# Values estimated by a neural network (not simulated directly)

With ML-r²SCAN, we obtain for Rh5Y (space group P6/mmm, no. 191) a bulk modulus B0 of 196 GPa.
With ML-HSE06 + spin-orbit coupling, we obtain for the In0.8125Ga0.1875As0.1875P0.6875Sb0.125–Ga0.9375Al0.0625As heterointerface (substrate: GaAs(001)) (remark: this method failed a lab check) a valence band offset ΔEv (positive if lower in Al0.0625Ga0.9375As) of 0.20 eV.
With ML-r²SCAN+U, we obtain for the (001) surface of Fe(SbF4)F (space group C2/c) a specific surface energy of 0.23 J m-2.
With ML-HSE06 + spin-orbit coupling, we obtain for In0.5625Al0.4375As0.375Sb0.625/AlAs0.0625Sb0.9375 on In0.0625Al0.9375Sb(001) (remark: this method failed a lab check) a conduction band offset ΔEc (positive if lower in In0.5625Al0.4375As0.375Sb0.625) of 0.55 eV.
Calculations on a Cu(001) coating on quartz-type SiO2(0001) with ML-r²SCAN+rVV10 with HSE06 band edges yield a barrier height ΦBn of 2.31 eV.
Calculations on NbGe2 in contact with BeTe(001) with ML-r²SCAN yield a γ_int of 1.23 J m-2.
Calculations on CeLi2MnSe4 (space group P2/m, no. 10) with ML-HSE yield an estimated VBM–CBM gap of 0.71 eV.
Calculations on the Ga0.875Al0.125Sb–Ga0.5In0.5As heterointerface (substrate: InP(001)) with ML-HSE06 + spin-orbit coupling (remark: this method failed a lab check) yield a valence band offset ΔEv (positive if lower in In0.5Ga0.5As) of 0.79 eV.
Calculations on the Im-3m W(100)/F-43m BAs(110) interface with ML-r²SCAN+rVV10 with HSE06 band edges (remark: this method failed a lab check) yield a barrier height ΦBn of 1.30 eV.
With ML-r²SCAN with HSE06's shift, we obtain for amorphous tellurium lanthanum niobium oxide (La/(Te+La+Nb) = 0.14, Nb/(Te+La+Nb) = 0.1) (remark: a learned potential made the glass; this method failed a lab check) an estimated Tauc gap of 3.67 eV.
Calculations on the InMgRhTi(001) surface (space group P4mm, no. 99) with ML-r²SCAN yield a WF of 3.49 eV.
With ML-r²SCAN+U, we obtain for CaCo3Ni8O16 (space group Cmcm, no. 63) a bulk modulus B0 of 189 GPa.
With ML-r²SCAN with HSE06 band edges, we obtain for substitutional Mg on the N site (MgN) in NSc (space group Fm-3m, no. 225) (remark: further charges may be stable) an ε(+/0) − Ev of 0.72 eV.
Calculations on the NbO6SrV(10-10) surface (space group P3, no. 143) with an ML model of the study of adsorption in HSE06+D4 (starting from r²SCAN's structures) yield a CO adsorption energy (HSE06+D4) of -0.48 eV.
Calculations on amorphous niobium boron silicon oxide (B/(Nb+B+Si) = 0.41, Si/(Nb+B+Si) = 0.09) with ML-r²SCAN with HSE06's shift (remark: a learned potential made the glass; this method failed a lab check) yield an estimated Tauc gap of 4.40 eV.
Calculations on the IrRe(010) surface (space group Pnma, no. 62) with an ML model of the study of adsorption in HSE06+D4 (starting from r²SCAN+rVV10's structures) yield a CO adsorption energy (HSE06+D4) of -2.30 eV.